Estimated by a model fitted to DFT

* AlInN$_{2}$(010) (Pmc2$_{1}$) [wurtzite (10-10)] covered by Bi$_{2}$GeO$_{5}$(100) (Cmc2$_{1}$): ML-estimated r2SCAN+rVV10 work of separation 1.51 J/m²
* RbHgF$_{3}$(110) (Pm$\bar{3}$m) covered by cobalt(0001) (P6$_{3}$/mmc): ML-estimated r2SCAN+rVV10 (remark: this method failed a lab check: work of separation) work of separation 1.61 J/m²
* titanium diboride (10$\bar{1}$2) (P6/mmm) covered by ruthenium(10$\bar{1}$0) (P6$_{3}$/mmc): ML-estimated r2SCAN+rVV10 work of separation 4.88 J/m²
* Cmcm TiSi2(010) on P6222 TaGe2(0001): ML-estimated r2SCAN+rVV10 work of separation 3.48 J/m²
* P63/mmc Re(10-11) on Fddd TiSi2(010): ML-estimated r2SCAN+rVV10 work of separation 4.74 J/m²
* lanthanum yttrium oxide (001) (Pnma) covered by SrBiO$_{3}$(10$\bar{1}$) (P2$_{1}$/c): ML-estimated r2SCAN+rVV10 work of separation 2.28 J/m²
* Fm-3m Ir(111) on P63/mmc NiSb(0001): ML-estimated r2SCAN+rVV10 work of separation 4.08 J/m²
* silver bromide (100) (Fm$\bar{3}$m) covered by tantalum(V) nitride (110) (Cmcm): ML-estimated r2SCAN+rVV10 work of separation 0.67 J/m²
* barium tungstate (112) (I4$_{1}$/a) covered by RbSmO$_{2}$(10$\bar{1}$4) (R$\bar{3}$m): ML-estimated r2SCAN+rVV10 work of separation 0.79 J/m²
* terbium phosphate (110) (I4$_{1}$/amd) covered by Pt$_{2}$B(10$\bar{1}$0) (P6$_{3}$/mmc): ML-estimated r2SCAN+rVV10 (remark: this method failed a lab check: work of separation) work of separation 1.11 J/m²
* gold(110) (Fm$\bar{3}$m) covered by silver(111) (Fm$\bar{3}$m): ML-estimated r2SCAN+rVV10 work of separation 2.25 J/m²
* lithium sulfide (110) (Fm$\bar{3}$m) covered by cadmium sulfide (100) (F$\bar{4}$3m): ML-estimated r2SCAN+rVV10 work of separation 0.59 J/m²
* barium bismuthate (010) (C2/m) covered by LaNi$_{2}$(100) (Fd$\bar{3}$m): ML-estimated r2SCAN+rVV10 (remark: this method failed a lab check: work of separation) work of separation 3.26 J/m²
* Pnma Sr3SiO(100) on Pca21 HfO2(110): ML-estimated r2SCAN+rVV10 work of separation 1.69 J/m²
* Pt$_{3}$Sn(111) on a C-terminated antiperovskite-type Ti$_{3}$AlC(001) substrate: ML-estimated r2SCAN+rVV10 (remark: this method has passed no lab check, and failed one on pairs that react) work of separation 3.52 J/m²
* MnIr(112) (P4/mmm) covered by HoRh(110) (Pm$\bar{3}$m): ML-estimated r2SCAN+rVV10 work of separation 3.64 J/m²
* tungsten disilicide (001) (I4/mmm) covered by HgIn(10$\bar{1}$4) (R$\bar{3}$m): ML-estimated r2SCAN+rVV10 work of separation 1.59 J/m²
* P6222 TaGe2(10-10) on R-3m MgCN2(01-12): ML-estimated r2SCAN+rVV10 (remark: this method failed a lab check: work of separation) work of separation 1.22 J/m²
* thorium(111) (Fm$\bar{3}$m) covered by niobium monoxide (100) (Pm$\bar{3}$m): ML-estimated r2SCAN+rVV10 work of separation 2.97 J/m²
* tantalum digermanide (10$\bar{1}$1) (P6$_{2}$22) covered by TmMg(100) (Pm$\bar{3}$m): ML-estimated r2SCAN+rVV10 work of separation 3.25 J/m²
* Pm-3m TiRu(100) on Cmcm ZrGe2(010): ML-estimated r2SCAN+rVV10 work of separation 4.31 J/m²
* Fm-3m Ca(110) on Pm-3m ThTe(111): ML-estimated r2SCAN+rVV10 work of separation 1.22 J/m²
* Ir$_{3}$Si(001) (I4/mcm) covered by ruthenium(0001) (P6$_{3}$/mmc): ML-estimated r2SCAN+rVV10 work of separation 5.54 J/m²
* barium iodide (001) (Pnma) covered by lanthanum aluminate (10$\bar{1}$1) (R$\bar{3}$c): ML-estimated r2SCAN+rVV10 work of separation 0.86 J/m²